Estimated by a model fitted to DFT

With estimated r2SCAN+rVV10, we obtain for RuB2 (110) [Pmmn] deposited on Ge (111) [Fd-3m] (remark: this method failed a lab check: work of separation) an ideal work of separation (W_sep) of 2.2 J m-2.
Calculations on YNi2 (110) [Fd-3m] deposited on HfGeO4 (001) [I41/a] with estimated r2SCAN+rVV10 (remark: this method failed a lab check: work of separation) yield an ideal work of separation (W_sep) of 2.6 J m-2.
Calculations on CoB (110) [Pnma] deposited on Cu2CdSnS4 (001) [I-42m] with estimated r2SCAN+rVV10 (remark: this method failed a lab check: work of separation) yield an ideal work of separation (W_sep) of 1.5 J m-2.
Calculations on Zr (0001) [P63/mmc] deposited on AgAlS2 (101) [I-42d] with estimated r2SCAN+rVV10 (remark: this method failed a lab check: work of separation) yield an ideal work of separation (W_sep) of 2.5 J m-2.
With estimated r2SCAN+rVV10, we obtain for Pm-3m RuAl(110) on Pa-3 ZnSe2(110) (remark: this method failed a lab check: work of separation) an ideal work of separation (W_sep) of 2.4 J m-2.
Calculations on WC (11-20) [P-6m2] deposited on Hf3AlN (001) [Cmcm] with estimated r2SCAN+rVV10 yield an ideal work of separation (W_sep) of 4.2 J m-2.
Calculations on CuTe (001) [Pmmn] deposited on InSbS3 (001) [Pnma] with estimated r2SCAN+rVV10 (remark: this method failed a lab check: work of separation) yield an ideal work of separation (W_sep) of 0.3 J m-2.
With estimated r2SCAN+rVV10, we obtain for InP (111)B [F-43m] deposited on KSmS2 (0001) [R-3m] an ideal work of separation (W_sep) of 0.5 J m-2.
With estimated r2SCAN+rVV10, we obtain for P-421c Pd4Se(001) on P6/mmm LaCu2(0001) an ideal work of separation (W_sep) of 3.7 J m-2.
Calculations on CaPtO3 (011) [Cmcm] deposited on PbSe (100) [Fm-3m] with estimated r2SCAN+rVV10 yield an ideal work of separation (W_sep) of 1.3 J m-2.
Calculations on CoGa3 (001) [P42/mnm] deposited on SnO (001) [P4/nmm] with estimated r2SCAN+rVV10 (remark: this method failed a lab check: work of separation) yield an ideal work of separation (W_sep) of 1 J m-2.
Calculations on N-terminated Ta2N (0001) covered by Rh (111) with estimated r2SCAN+rVV10 (remark: this method has passed no lab check, and failed one on pairs that react) yield a separation work of 2.9 J m-2.
With estimated r2SCAN+rVV10, we obtain for Zr2InN (0001) [P63/mmc] deposited on TiRe (100) [Pm-3m] an ideal work of separation (W_sep) of 4.9 J m-2.
Calculations on BaNbO3 (100) [Pm-3m] deposited on CuAl (10-1) [C2/m] with estimated r2SCAN+rVV10 yield an ideal work of separation (W_sep) of 1.8 J m-2.
Calculations on Pm-3m MgAu(111) on R-3m Cs2O(0001) with estimated r2SCAN+rVV10 (remark: this method failed a lab check: work of separation) yield an ideal work of separation (W_sep) of 0.5 J m-2.
With estimated r2SCAN+rVV10, we obtain for TaSi2 (0001) [P6422] deposited on KInTe2 (100) [I4/mcm] (remark: this method failed a lab check: work of separation) an ideal work of separation (W_sep) of 1.2 J m-2.